Estimates, from a fitted model

Columns: ML-estimated highest phonon frequency [cm⁻¹]; ML-estimated thermal conductivity [W/(m K)]; ML-estimated shear modulus [GPa]; ML-estimated bulk modulus K [gigapascals]
ZnBi2Br6O is 466, 0.42, 9.6, 21.5
Sr2NiSO6 is 1055, 2.6, 43.7, 105
NCuC2 is 2391, 5.7, 15.6, 31.3
Cs2NaEuF6 is 436, 1.6, 20.0, 36.5
Sr3Nd2B4S12 is 829, 1.2, 23.0, 46.2
MnO4Ru2 is 643, 6.9, 50, 179
Hf2Cd3Te2I8Cl2 is 239, 0.49, 8.4, 17.1
Mo5Ga0.6Sn2.4 is 307, 10, 85, 184
LiAuC2N2 is 2255, 2.7, 11.5, 19.4
Rb2ReH9 is 2013, 1.6, 7.5, 14.6
Rb2ClO4 is 952, 0.9, 9.1, 21.0
H4NO4F is 3699, 1.3, 7.3, 14.2
Sm0.05Gd0.95Cr3B4O12 is 1313, 6.7, 84, 183
La2NiC2 [P-3m1] is 880, 4.1, 37.2, 93
GeCl2 is 310, 1.6, 9.1, 19.2
Na3Cr2Br9 is 287, 0.76, 7.9, 15.1
Tl2SeBr6 is 219, 0.47, 8.4, 19.3
Hf2CrPSe8 is 417, 1.5, 18.2, 32.6
KMn2O4 is 715, 3.2, 37.2, 85
KCaCS3F is 1173, 1.5, 13.9, 27.4
Sc6YFe3AsS16 is 410, 1.9, 31.0, 74
GaCo4S8 is 420, 5.0, 54, 106
Cd0.03Pb0.97I2 [P63mc] is 114, 0.52, 6.8, 15.2
LiAs3 is 373, 3.8, 16.9, 30.0
Tl4Ge3 is 177, 9, 13.8, 40.6
Ba2CoSe2O6F2 is 830, 1.2, 25.2, 51
Tb0.9Sm0.1 [P63/mmc] is 130, 6.3, 21.3, 39.9
NaHCl2 [I4/mcm] is 1374, 1.9, 8.4, 15.9
Li2NiP2O7 [P2_1/c] is 1194, 3.6, 43.0, 71
NaCaO2 is 580, 7.0, 47.5, 77
Mg5B4N5 is 1596, 25, 61, 113
CdInNiO6Ta is 765, 3.2, 71, 176